Formula; Space group; Method; Formation energy [eV per atom]
GeBr2; P-3m1; ML-HSE06+D3; -0.55
Sr24HfOsMo6N32; P1; ML-r2SCANh; -1.03
BaAl12O19; P63/mmc; ML-r2SCAN; -3.32
ThH2Ge2; Imma; ML-r2SCAN; -0.41
tetragonal Zr₂ScBeNi₁₀; I4mm; ML-r2SCAN; -0.38
hexagonal LaZrZn; P6̄2m; ML-r2SCAN; -0.13
cubic HfPtGa; F4̄3m; ML-r2SCAN; -0.90
SiNi3Po2O9; P1; ML-r2SCAN+U+rVV10; -1.56